Read every value below as a machine-learned estimate of what the stated method would give, not as a calculation or measurement. Some random noise has been added.

Within the ML-predicted r2SCAN approximation, the segregation energy (best interface site versus semiconductor bulk, negative values favour pile-up) for an interstitial Pd atom at the Si(110) face beneath a layer of PtAl2 (relaxed from COD 9009032) (remark: an idealized interface) takes the value -1.9 eV.
Within the ML-predicted r2SCAN approximation, the solute segregation energy (energy with the dopant at its preferred interface site less that with it in the semiconductor) for the S-on-Si substitution at the interface that Si(111) forms with Sr (remark: an idealized interface) takes the value -1.7 eV.
In the case of a single Ga atom replacing Si at the interface that Si(111) forms with NbAu2 (relaxed from COD 1510446) (remark: an idealized interface), the segregation energy (negative when the best interface site is more stable than a site inside the semiconductor) from ML-predicted r2SCAN is -0.94 eV.
ML-predicted r2SCAN predicts the segregation energy (minimum dopant energy over interface sites minus its energy within the semiconductor) for Al substituting for Si located at the Si(111)/TiCu2Al boundary (remark: an idealized interface) to be -1.6 eV.
With the ML-predicted r2SCAN functional, the best-site segregation energy for an extra Ni atom between lattice sites at the buried interface of RhGa (relaxed from COD 1540930)-covered Si(001) (remark: an idealized interface) works out to about -1.56 eV.
Going by ML-predicted r2SCAN, the segregation energy (best interface site versus semiconductor bulk, negative values favour pile-up) for V3Pt (relaxed from COD 1538794) on Ge(110) with the Nb_i defect at the interface (remark: an idealized interface) should be -2.3 eV.
Turning to an interstitial Zr atom sitting between the Mo (bcc) film and the Si(111) surface (remark: an idealized interface), the ML-predicted r2SCAN best-site segregation energy (interface minus semiconductor interior) amounts to -2.4 eV.
